Surrogate-model predictions

| crystal | space group | system | theory | result |
|---|---|---|---|---|
| 4H-SiC | - | nearest-neighbour configuration of the Na interstitial and an interstitial O atom | surrogate HSE06 | neutral-state association energy 0.73 eV |
| monoclinic HfO2 | P21/c | Li interstitial as a nearest neighbour of an extra F atom between lattice sites | surrogate HSE06 | defect-pair binding energy for F_i(-1) + Li_i(+1) → F_i–Li_i(0) 0.67 eV |
| diamond cubic Si | - | nearest-neighbor pair of a gold atom occupying a silicon site and aluminum replacing a silicon atom | ML-HSE06 | fixed-charge binding energy (q = -2) 0.31 eV |
| monoclinic Ga2O3 | - | interstitial H atom with substitutional Ta on the Ga site as its nearest neighbour | ML-HSE06 | binding energy (positive if they attract) (Ta_Ga(+1) + H_i(+1) → Ta_Ga–H_i(+2)) -0.37 eV |
| bixbyite In2O3 | Ia-3 | La on the In sublattice next to Mo on the In sublattice | surrogate HSE06 | fixed-charge binding energy for La_In(0) + Mo_In(+1) → La_In–Mo_In(+1) 0.15 eV |
| alpha-Al2O3 | - | 1NN complex of the La-on-Al substitution with the Sn_Al substitutional defect | ML-HSE06 | binding energy, neutral complex from neutral partners 0.18 eV |
| wurtzite GaN | - | first-neighbour pair formed by a single Ta atom replacing Ga and the F_N substitutional defect | ML-predicted HSE06 | binding energy (positive if they attract) (F_N(0) + Ta_Ga(+2) → F_N–Ta_Ga(+2)) 0.71 eV |
| alpha-quartz SiO2 | P3221 | Cu interstitial and Si at an interstitial site side by side | ML-estimated HSE06 | binding energy (positive if they attract) (between neutral defects) 2.97 eV |
| crystalline InGaZnO4, with Ga and Zn ordered in rows | - | In_Ga-Zn_Ga complex | ML-predicted HSE06 | neutral binding energy 0.07 eV |
| zinc-blende GaAs | - | P in place of one As atom next to a Si atom occupying a Ga site | ML-predicted HSE06 | binding energy (positive if they attract) (P_As(0) + Si_Ga(+1) → P_As–Si_Ga(+1)) -0.04 eV |
| wurtzite ZnO | - | magnesium at a zinc site beside hafnium on the zinc site | surrogate HSE06 | binding energy (positive if they attract) (Hf_Zn(+2) + Mg_Zn(0) → Hf_Zn–Mg_Zn(+2)) 0.02 eV |
| diamond-cubic Ge | Fd-3m | sulfur atom occupying a germanium site next to tantalum in place of one germanium atom | ML-HSE06 | binding energy (positive if they attract) (S_Ge(0) + Ta_Ge(+1) + 2 e⁻ → S_Ge–Ta_Ge(-1)) 1.11 eV |